Learned estimates of DFT results for materials that may not exist.

Mg1 Nb1 O6 Ta1 in P-31c, no. 163, Ta and Nb on each other's sites, charge: 0
functional: ML-r²SCAN
formation energy of a pair of neighbouring anti-site defects: -0.08 eV